Surrogate-model predictions

Crystal; Method; Remark; Work of separation W_sep [J/m2]
YAg(110) (Pm-3m)/thallium fluoride (001) (Pbcm); estimated r2SCAN+rVV10; this method failed a lab check: work of separation; 1.9
chromium antimonide (0001) (P63/mmc)/FeNi3(111) (Pm-3m); estimated r2SCAN+rVV10; -; 3.39